Estimated by a model fitted to DFT

hexagonal Pt₂Ge(112̄1) on a trigonal Ag₂F(011̄1) substrate
functional: estimated r2SCAN+rVV10
work of separation W_sep: 1.68 J m-2

Pm-3m CsAu(110) on I41/a BaWO4(101)
functional: estimated r2SCAN+rVV10
work of separation W_sep: 0.66 J m-2